crystal, space group, case, theory, remark, result
Sc2Bi2IrO9, P1, -, ML-r²SCANh, -, static relative permittivity 36
TiAlPb2CO10, C2, "N replacing O, at the chemical potential limit most favorable to the defect", ML-r²SCAN with HSE06 band edges, further charges may be stable, formation energy (EF = Eg/2) 4.1 eV
Ba4Li2Ga6Ge11Au, F-43m, -, ML-r²SCAN, -, plasma frequency ωp 2.5 eV
YPd5C, P4/mmm, -, ML-r²SCAN, -, rigidity modulus 58 GPa
a-Ge47Sb20Te33, -, -, ML-r²SCAN+rVV10, a learned potential made the glass, energy of formation 0.1 eV atom⁻¹
SrCrSeO6, C2, -, ML-r²SCAN+U, -, rigidity modulus 51 GPa
CaLaAu, I422, -, "ML-r²SCAN, quasi-harmonic to first order", -, mean linear thermal expansion coefficient at 300 K from r2SCAN 15 ppm/°C
ScPd2Pt5, I4/mmm, -, ML-r²SCAN, -, formation energy from the elements -0.6 eV atom⁻¹